Estimates for ideal, clean interfaces

## Ta2Si(112) (CuAl2 structure)–W(110) interface
ML-predicted r2SCAN+rVV10 results
remark: this method has passed no lab check, and failed one on pairs that react
work of separation (WoS): 4.84 J/m2